{"formula": "Y2Ni2Se7", "sg": "Fd-3m, No. 227", "xc": "ML-r2SCAN+U", "predicted direct band gap deformation potential ∂Eg,dir/∂ln V [eV]": 0.59}
{"formula": "SrCa3Se4", "sg": "Pm-3m", "xc": "ML-r2SCAN+rVV10", "predicted direct band gap deformation potential ∂Eg,dir/∂ln V [eV]": 2.14}